Machine-learning estimates for possibly hypothetical materials (not calculations):

1. Cu2ScGaS4 [I-4]: ML-DFT-r2SCAN predicted energy gap 1.7 eV
2. monoclinic Zr4W2Y3B3 [C2/c]: ML-DFT-r2SCAN ω_p 2.1 eV
3. monoclinic Cu2ZnSiSe2S2 [C2], Co replacing Zn (CoZn), at the defect's most favorable μ limit: ML-r2SCAN with HSE06 band edges (remark: further charges may be stable) defect formation enthalpy with the Fermi energy at midgap 0.3 eV
4. La3Se8Ga [R3m]: ML-DFT-r2SCAN formation enthalpy -1.5 eV atom⁻¹
5. ZrO2 covered by largely disordered PtY, with 2 interfacial O atoms per nm²: ML-DFT-r2SCAN (remark: a learned potential made the glass) unrelaxed interfacial separation energy per unit area 4.2 J/m2
6. Re(0001) deposited on baryte-type BaSO4(100): ML-r2SCAN+rVV10 with HSE06 band edges E_c − E_F at the interface 3.2 eV
7. rhombohedral HfNb3O6 [R-3], Cl replacing O (ClO), at the defect's most favorable μ limit: ML-r2SCAN with HSE06 band edges (remark: further charges may be stable) defect formation enthalpy with the Fermi energy at midgap 1.7 eV
8. Ba0.5Sr0.5HfO3/KNbO3 on KNbO3(001): an ML model of a dielectric-dependent hybrid with spin–orbit coupling (remark: this method failed a lab check) hole barrier from Ba0.5Sr0.5HfO3 into KNbO3 -0.3 eV
9. tetragonal Sc5InGe2 [I4mm]: ML-DFT-r2SCAN bulk modulus B_0 77 GPa
10. Zr3Au on a c-BN(110) substrate: ML-r2SCAN with HSE06 band edges (remark: this method failed a lab check) E_c − E_F at the interface 3.1 eV
11. amorphous As51In43Zn6 oxide: ML-DFT-r2SCAN (remark: a learned potential made the glass) dielectric constant κ (static) 12
12. cubic PbSe (lead(II) selenide) [Fm-3m], Tl replacing Pb (TlPb), at the defect's most favorable μ limit: ML-r2SCAN+rVV10 with HSE06 band edges (remark: further charges may be stable) defect formation enthalpy with the Fermi energy at midgap -0.2 eV
13. orthorhombic La3PaPb2O9 [Cmcm]: ML-DFT-HSE06 predicted energy gap 3.6 eV
14. a-SiO2/a-HfO2 interface with Ca–Ge oxide interlayer (cation ratio 50:50): ML-DFT-r2SCAN (remark: a learned potential made the glass; this method failed a lab check; the HfO2 is largely crystalline) threshold voltage shift -0.47 V
15. orthorhombic CdNiF4 [Cmmm]: ML-r2SCAN+U (remark: without LO-TO splitting) highest Γ-point phonon frequency 501 cm^-1
16. ScAlTeS6 [P-31c], at 300 K: ML-DFT-r2SCAN isotopically pure lattice thermal conductivity 4 W/(m K)
17. orthorhombic CdSiN2 [Pmc2_1]: ML-DD-RSH-CAM with spin-orbit coupling predicted energy gap 2.8 eV
18. amorphous Si–Sc–Ta–O–N (30.3 at.% Si, 3.9 at.% Sc, 1.4 at.% Ta, 52.7 at.% O and 11.6 at.% N): ML-DFT-r2SCAN (remark: a learned potential made the glass) formation energy E_f -2.6 eV atom⁻¹
19. trigonal NdBeGeH [P3m1]: ML-DFT-r2SCAN hole effective mass 0.30 m₀
20. a-SiO2/a-HfO2 interface with Be–La oxide interlayer (cation ratio 75:25): ML-DFT-r2SCAN (remark: a learned potential made the glass; this method failed a lab check; the HfO2 is largely crystalline) threshold voltage shift -0.17 V
21. amorphous Si47Ta41Mg12 oxide: ML-DFT-HSE06 (remark: a learned potential made the glass) predicted band gap including tail states 5.0 eV
22. B4O3N2 [C2/c]: ML-r2SCAN, quasi-harmonic to first order direction-averaged linear expansion coefficient α_L(300 K) computed with the r2SCAN functional 5 ×10⁻⁶ K⁻¹
23. amorphous GaSiAsTeSe (atomic ratio Ga:Si:As:Te:Se = 20:20:23:30:7): ML-r2SCAN+D3 (remark: a learned potential made the glass) formation energy E_f -0.1 eV atom⁻¹
24. monoclinic La2CuMnO6 (3 1 -1) surface [C2/m]: ML-r2SCAN+U surface energy σ 1.1 J/m2